Estimates from a network trained on simulations for materials that may not exist (not calculations):

With ML-r2SCAN+rVV10, we obtain for Zr2Se3 (space group C2/m) a bulk modulus B of 73 GPa. With ML-r2SCAN+rVV10, we obtain for ZrSi2S6 (space group P2/m) a bulk modulus B of 26 GPa.